Estimated by a model fitted to DFT

[ML-estimated r2SCAN+rVV10] Al3Sc(111) on IrO2(101) (rutile structure) (remark: this method has passed no lab check, and failed one on pairs that react): ideal work of separation = 4.79 J m⁻²
[ML-estimated r2SCAN+rVV10] BaTiO3(11-20) [R3m] on YScO3(100) [Pnma]: ideal work of separation = 2.68 J m⁻²
[ML-estimated r2SCAN+rVV10] Ba2ZnBi2(010) [Ibam] on TeO3(01-12) [R-3c]: ideal work of separation = 2.66 J m⁻²
[ML-estimated r2SCAN+rVV10] ZnWO4(111) [P2/c] on MgTe(10-10) [P63mc]: ideal work of separation = 0.65 J m⁻²